Approximate values from a learned model for materials that may not exist

Crystal & Space group & System & Theory & Remark & Formation energy with Fermi level at valence band top (charge +2) [eV] \\
\hline
CdSnSbAs & Cc & missing tin atom, in the growth that favours it most & ML-r2SCAN+rVV10 with HSE06 band edges & further charges may be stable & 1.87 \\
CaAl2SiN4 & I-42m & manganese dopant on a calcium site, in the growth that favours it most & ML-r2SCAN with HSE06 band edges & further charges may be stable & -2.18 \\
BeZnTe2 & P-4m2 & zinc on the tellurium site, in the growth that favours it most & ML-r2SCAN+rVV10 with HSE06 band edges & further charges may be stable & 1.82 \\
InGa3P4 & P-43m & phosphorus on the gallium site, in the growth that favours it most & ML-r2SCAN with HSE06 band edges & further charges may be stable & -0.06 \\
GeSiS4 & I-4 & copper dopant on a germanium site, in the growth that favours it most & ML-r2SCAN with HSE06 band edges & further charges may be stable & 1.13 \\
calcium ferrite-type SrIn2O4 & - & vanadium dopant on an indium site, in the growth that favours it most & ML-r2SCAN with HSE06 band edges & further charges may be stable & -3.84 \\
H19C14N19O6 & F222 & missing carbon atom, in the growth that favours it most & ML-r2SCAN with HSE06 band edges & further charges may be stable & 1.45 \\
MgGeO3 & R-3 & nitrogen dopant on an oxygen site, in the growth that favours it most & ML-r2SCAN with HSE06 band edges & further charges may be stable & 0.17 \\
MgCdZn2Se4 & I-42m & chromium dopant on a magnesium site, in the growth that favours it most & ML-r2SCAN+rVV10 with HSE06 band edges & further charges may be stable & -0.35 \\
Ag2BeZn3Ga2S8 & P1 & missing gallium atom, in the growth that favours it most & ML-r2SCAN with HSE06 band edges & further charges may be stable & 1.49 \\
AgMg2InSe4 & Cm & missing magnesium atom, in the growth that favours it most & ML-r2SCAN+rVV10 with HSE06 band edges & further charges may be stable & 1.95 \\
MgSe & Fm-3m & Mg vacancy, in the growth that favours it most & ML-r2SCAN with HSE06 band edges & further charges may be stable & 1.31 \\
Ti3Tl4Sn2Te3O18 & P21212 & missing tellurium atom, in the growth that favours it most & ML-r2SCAN with HSE06 band edges & further charges may be stable & 3.23 \\
GeSe2 & P21/c & interstitial Se, in the growth that favours it most & ML-r2SCAN+rVV10 with HSE06 band edges & further charges may be stable & 0.26 \\
Ba2HfS4 & Pnma & nitrogen dopant on a sulfur site, in the growth that favours it most & ML-r2SCAN+rVV10 with HSE06 band edges & further charges may be stable & 1.02 \\
orthorhombic LaS2 & - & nitrogen dopant on a sulfur site, in the growth that favours it most & ML-r2SCAN with HSE06 band edges & further charges may be stable & 2.56 \\
NaErS2 & R-3m & nitrogen dopant on a sulfur site, in the growth that favours it most & ML-r2SCAN with HSE06 band edges & further charges may be stable & 1.24 \\
LiCuO2 & C2/m & gallium dopant on a lithium site, in the growth that favours it most & ML-r2SCAN+rVV10 with HSE06 band edges & further charges may be stable & -0.84 \\
SnSe2 & P-3m1 & nitrogen dopant on a selenium site, in the growth that favours it most & ML-r2SCAN+rVV10 with HSE06 band edges & further charges may be stable & 2.67 \\
YTaO4 & P2/c & oxygen self-interstitial, in the growth that favours it most & ML-r2SCAN with HSE06 band edges & further charges may be stable & 1.13 \\
Rb2AgNbS4 & Fddd & rubidium on the silver site, in the growth that favours it most & ML-r2SCAN+rVV10 with HSE06 band edges & further charges may be stable & 1.69 \\
K2Sn2Se3 & Pmmn & interstitial Se, in the growth that favours it most & ML-r2SCAN+rVV10 with HSE06 band edges & further charges may be stable & 0.89 \\
Y4GeO8 & Pnma & vanadium dopant on an yttrium site, in the growth that favours it most & ML-r2SCAN with HSE06 band edges & further charges may be stable & -2.98 \\
IrAsS & P213 & missing sulfur atom, in the growth that favours it most & ML-r2SCAN with HSE06 band edges & further charges may be stable & 1.28 \\